Estimates for ideal, clean interfaces

ML-r2SCAN+rVV10 gives KNiF$_3$(100) [Pm$\bar{3}$m] with a SrHCl(001) [P4/nmm] overlayer a W$_{sep}$ of 0.59 J m-2. ML-r2SCAN+rVV10 predicts that Fm-3m TiN(100) on I4/mmm Y2BiO2(001) has a W$_{sep}$ of 1.55 J m-2. ML-r2SCAN+rVV10 gives AlN(10$\bar{1}$0) [P6$_3$mc] with a ScPt(110) [Pm$\bar{3}$m] overlayer (remark: this method failed a lab check: work of separation) a W$_{sep}$ of 2 J m-2. ML-r2SCAN+rVV10 gives P4/mmm MnAl(001) on R32 Ni3Se2(10-11) a W$_{sep}$ of 2.38 J m-2. ML-r2SCAN+rVV10 gives Ce(111) on TaN(10−10) (tungsten carbide structure) (remark: this method has passed no lab check, and failed one on pairs that react) a W$_{sep}$ of 3.14 J m-2. ML-r2SCAN+rVV10 gives PbS(100) [Fm$\bar{3}$m] with a ThGe(100) [Fm$\bar{3}$m] overlayer (remark: this method failed a lab check: work of separation) a W$_{sep}$ of 1.65 J m-2. ML-r2SCAN+rVV10 gives Pm-3m Sr3SnO(100) on P63/mmc Sm(0001) a W$_{sep}$ of 1.49 J m-2. ML-r2SCAN+rVV10 gives Cr(110) on Li3PO4(010) (lithiophosphate structure) (remark: this method failed a lab check: a work of adhesion's change between two substrates) a W$_{sep}$ of 1.01 J m-2.